compound & symmetry & theory & electron band mass [m_e] \\
\hline
DyBaKBr$_{6}$ & No. 163 & ML-r2SCAN+rVV10 & 4.9 \\
PdCd$_{6}$Ta$_{2}$O$_{13}$ & No. 115 & ML-r²SCAN & 0.74 \\
Cd$_{3}$(CO$_{3}$)(SeO$_{3}$)(OH)$_{2}$ & No. 62 & ML-r2SCAN+rVV10 & 0.71 \\
Cd$_{4}$Sr$_{7}$As$_{4}$Te$_{5}$ & No. 166 & ML-r2SCAN+rVV10 & 0.188 \\
K7CaGd2B15O30 & R32 & ML-r²SCAN & 0.67 \\
ScPb$_{2}$SbO$_{6}$ & No. 44 & ML-r²SCAN & 0.41 \\
C$_{12}$H$_{6}$N$_{18}$OCs$_{2}$ & No. 15 & ML-r2SCAN+rVV10 & 15.2 \\
MoMnO$_{4}$ & No. 63 & ML-r2SCAN+U & 5.1 \\
AgP$_{3}$S$_{5}$ & No. 12 & ML-r²SCAN & 0.70 \\
Ta$_{3}$SbP$_{6}$O$_{24}$ & No. 40 & ML-r²SCAN & 5.6 \\
Fe$_{4}$MnP$_{7}$O$_{24}$ & No. 39 & ML-r2SCAN+U & 16.6 \\
C$_{2}$H$_{5}$N$_{11}$O$_{2}$ & No. 139 & ML-r2SCAN+rVV10 & 9.0 \\
MgCuAgSiSe$_{4}$ & No. 82 & ML-r²SCAN & 0.167 \\
WCa$_{2}$SrN$_{4}$ & No. 61 & ML-r²SCAN & 1.64 \\
ZnPSeS2 & C2/m & ML-r2SCAN+rVV10 & 0.29 \\
AlLi$_{2}$BO$_{4}$ & No. 82 & ML-r²SCAN & 0.56 \\